Neural-network predictions for possibly hypothetical materials.

When TiO₄S in P2₁2₁2₁, orthorhombic is calculated with ML-hybrid DFT (HSE06) (remark: without LO-TO splitting), the highest optical phonon frequency at Γ is 1160 1/cm.
When a-Al₂O₃ covered by Mn₃Sr is calculated with ML-DFT (r2SCAN) (remark: a learned potential made the glass; this method failed a lab check), the effective work function is 3.27 eV.
When MgYF₅ in C2/c, monoclinic is calculated with ML-DFT (r2SCAN), the hole effective mass is 7.1 m_e.
When amorphous As10Ge3Ga6Sn81 is calculated with ML-r²SCAN+rVV10 (remark: a learned potential made the glass), the mass density is 5.97 g/cm³.